Rough figures, taken from calculations and perturbed at random.

We consider a HfB12(111)/Ag3Sn(100) stack, for which the approximate r2SCAN+rVV10 work of interfacial separation is 2.1 J/m².
The approximate HSE06 hybrid DFT functional places the barrier to long-range migration in three dimensions for Ta diffusing interstitially in AlAs (#216, zinc-blende, 2+ charge state, unpaired electrons: 3) (remark: If the spin changes on the way, to 1 unpaired electrons, the barrier in r2SCAN could be as low as 2.27 eV; If the spin changes on the way, to 1 unpaired electrons, the barrier in HSE06 could be as low as 2.34 eV) at about 2.6 eV.
In the approximate r2SCAN meta-GGA description of a substitutional F impurity at the C site paired with a substitutional vanadium impurity at the Si site in 4H-SiC, the complex binding energy for (F_C-vanadium_Si)′ formed from F_C^{×} + vanadium_Si′ (positive = bound) is about 1.98 eV.
Density functional theory with approximate r2SCAN meta-GGA puts the complex binding energy for (C_O-N_O)^{×} formed from C_O^{•} + N_O′ (positive = bound) for C on O's site next to N on O's site in HfO2 (Pca21) at 1.7 eV.
If approximate r2SCAN meta-GGA is used for an interfacial Sb_Ge or Sb_Si defect in the Ge/Si(111) heterostructure (areal density 1.95 × 10¹⁴ cm⁻²), the resulting segregation energy relative to bulk germanium is about -0.16 eV.
Approximate LDA (VASP, on a learned potential's structure) predicts the E_seg per defect for a Σ3(111) grain boundary in Ir with O at interstitial site 2 to be -1.83 eV.
Evaluating the maximum E_saddle among steps that move the dopant for As migration by the vacancy mechanism in Ge (Fd-3m, diamond-cubic, on Ge's site, paired with a vacancy of Ge, charge -2, unpaired electrons: 1) (remark: At the lowest form or the saddle a carrier is only weakly bound, and spreads over much of the supercell; The program warned of excitonic_instability at the lowest form or on the highest hop, so an electronic state may not be the lowest) with approximate r2SCAN meta-GGA gives about 1.1 eV.
Method: approximate r2SCAN meta-GGA; property: work per unit area to separate the interface without relaxation; structure: largely disordered CuLu on amorphous HfO2 with 4.5 O/nm² between them (remark: a learned potential made the glass); value: about 3.78 J/m².
Evaluating the (1 0 0) in-plane migration barrier for As diffusing interstitially in ZrO2 (#14, monoclinic, 1- charge state) with approximate HSE06 hybrid DFT gives about 1.42 eV.
